# A fitted model's guesses for known or invented materials

Formula	Method	Remark	Rigid work of separation [J m⁻²]
crystalline MoZrC2 on amorphous ZrO2	ML-DFT-r2SCAN	a learned potential made the glass	1.95
FeIr/hafnium silicate	ML-DFT-r2SCAN	a learned potential made the glass	1.18
largely disordered Zr₃Ru/hafnium oxide	ML-DFT-r2SCAN	a learned potential made the glass	3.86
largely disordered CrHf/alumina	ML-DFT-r2SCAN	a learned potential made the glass	4.17
W₃Ta/alumina	ML-DFT-r2SCAN	a learned potential made the glass	2.74
crystalline AgAu/hafnium silicate	ML-DFT-r2SCAN	a learned potential made the glass	0.27
crystalline W₃Mo/zirconia, with 7 interfacial O atoms per nm²	ML-DFT-r2SCAN	a learned potential made the glass	2.96
crystalline PbW/hafnium silicate	ML-DFT-r2SCAN	a learned potential made the glass	0.39
NbZr/silica	ML-DFT-r2SCAN	a learned potential made the glass	2.85
crystalline CuNi on amorphous Al2O3 with 7 O/nm² between them	ML-DFT-r2SCAN	a learned potential made the glass	1.92
crystalline VTiN2 on amorphous Al2O3	ML-DFT-r2SCAN	a learned potential made the glass	1.13
crystalline Mo3WC4 on amorphous HfSiO4 with 2 O/nm² between them	ML-DFT-r2SCAN	a learned potential made the glass	1.42
crystalline NbAlC2 on amorphous HfO2	ML-DFT-r2SCAN	a learned potential made the glass	2.75
MoSc on amorphous ZrO2 with 4.5 O/nm² between them	ML-DFT-r2SCAN	a learned potential made the glass	4.27
crystalline Pt₃Al/zirconia	ML-DFT-r2SCAN	a learned potential made the glass	1.94
Sn3In on amorphous HfO2	ML-DFT-r2SCAN	a learned potential made the glass	0.47
crystalline Nb3YN4 on amorphous HfO2	ML-DFT-r2SCAN	a learned potential made the glass	2.20
Cu₃Pt/hafnium oxide	ML-DFT-r2SCAN	a learned potential made the glass	1.49
crystalline TaAlN₂/alumina, with 7 interfacial O atoms per nm²	ML-DFT-r2SCAN	a learned potential made the glass	4.27
crystalline WZrC₂/silica	ML-DFT-r2SCAN	a learned potential made the glass	1.04
crystalline HfNbN₂/hafnium silicate	ML-DFT-r2SCAN	a learned potential made the glass	0.69
IrPt/zirconia	ML-DFT-r2SCAN	a learned potential made the glass	1.64
W₃Pt/zirconia, with 2 interfacial O atoms per nm²	ML-DFT-r2SCAN	a learned potential made the glass	3.35
MoTa3 on amorphous HfSiO4	ML-DFT-r2SCAN	a learned potential made the glass	2.16
FeNb on amorphous Al2O3	ML-DFT-r2SCAN	a learned potential made the glass	2.56
CoY on amorphous HfO2	ML-DFT-r2SCAN	a learned potential made the glass	3.14
Sb₃Pt/alumina	ML-DFT-r2SCAN	a learned potential made the glass	0.20
MnPb/hafnium oxide	ML-DFT-r2SCAN	a learned potential made the glass	0.21
crystalline IrMo/alumina, with 4.5 interfacial O atoms per nm²	ML-DFT-r2SCAN	a learned potential made the glass	2.18
TiNb/hafnium silicate	ML-DFT-r2SCAN	a learned potential made the glass	2.79
Hf3Ru on amorphous Al2O3 with 4.5 O/nm² between them	ML-DFT-r2SCAN	a learned potential made the glass	3.16
crystalline MoWC2 on amorphous Al2O3	ML-DFT-r2SCAN	a learned potential made the glass	0.96